Surrogate-model predictions

diamond cubic silicon (Fd-3m), Pd–Zn defect pair (PdSi–ZnSi) by ML-predicted HSE => binding energy of the complex (p-type limit, EF = Ev, energy released on pairing) 1.55 eV
2H-tungsten diselenide, Ca–La defect pair (CaW–LaW) by surrogate HSE => binding energy of the complex (Ca_W^{0} + La_W^{0} → (Ca_W-La_W)^{0}, energy released on pairing) 1.47 eV
2H-MoS2 (P63/mmc), As on Mo's site next to C on Mo's site by surrogate HSE => binding energy of the complex (As_Mo^{0} + C_Mo^{0} → (As_Mo-C_Mo)^{0}, energy released on pairing) 0.5 eV
wurtzite zinc oxide (P63mc), Cl–Zn defect pair (Cl_O–Zn_i) by ML-estimated HSE => binding energy of the complex (Cl_O^{+} + Zn_i^{2+} + 2 e⁻ → (Cl_O-Zn_i)^{+}, energy released on pairing) -0.62 eV
rhombohedral lanthanum aluminate (R-3c), Ge–Cr defect pair (Ge_La–Cr_i) by ML-predicted HSE => binding energy of the complex (EF = Ev + Eg/2, energy released on pairing) 1.02 eV
alpha-Al2O3 (R-3c), Be on Al's site next to interstitial Al by estimated HSE => binding energy of the complex (Be_Al^{-} + Al_i^{3+} → (Be_Al-Al_i)^{2+}, energy released on pairing) 2.95 eV
monoclinic ordered Hf0.5Zr0.5O2 (Pc), Sr–H defect pair (Sr_Zr–H_i), an ordered alloy by estimated HSE => binding energy of the complex (EF = Ev + Eg/2, energy released on pairing) 0.49 eV
wurtzite AlN (P63mc), Se on N's site next to interstitial Cr by ML-estimated HSE => binding energy of the complex (Se_N^{0} + Cr_i^{-} → (Se_N-Cr_i)^{-}, energy released on pairing) 1.11 eV
baddeleyite-type hafnium oxide, Cu–K defect pair (Cu_i–K_i) by ML-estimated HSE => binding energy of the complex (Fermi level at the host's own trapped hole's level, energy released on pairing) -0.42 eV
zinc-blende Si0.5Ge0.5, Pt–C defect pair (Pt_Si–C_i), an ordered alloy by ML-predicted HSE => binding energy of the complex (Pt_Si^{-} + C_i^{-} → (Pt_Si-C_i)^{2-}, energy released on pairing) 0.99 eV
2H-tungsten disulfide (P63/mmc), Ga–Ti defect pair (GaW–TiW) by estimated HSE => binding energy of the complex (Ga_W^{2-} + Ti_W^{-} → (Ga_W-Ti_W)^{3-}, energy released on pairing) -0.62 eV
zinc-blende indium phosphide (F-43m), Lu–Lu defect pair (LuIn–LuIn) by ML-HSE => binding energy of the complex (Lu_In^{0} + Lu_In^{0} → (Lu_In-Lu_In)^{0}, energy released on pairing) -0.03 eV
β-gallium oxide (C2/m), Li–Sc defect pair (LiGa–ScGa) by surrogate HSE => binding energy of the complex (n-type limit, EF = Ec, energy released on pairing) 0.12 eV
cubic diamond (carbon), Al–Co defect pair (Al_C–Co_i) by ML-estimated HSE => binding energy of the complex (neutral pair from neutral constituents, energy released on pairing) 4.65 eV
4H-silicon carbide, N–Be defect pair (N_C–Be_i) by surrogate HSE => binding energy of the complex (p-type limit, EF = Ev, energy released on pairing) -1.11 eV
cubic indium oxide, Al–Sr defect pair (AlIn–SrIn) by estimated HSE => binding energy of the complex (Al_In^{0} + Sr_In^{0} → (Al_In-Sr_In)^{0}, energy released on pairing) 0.59 eV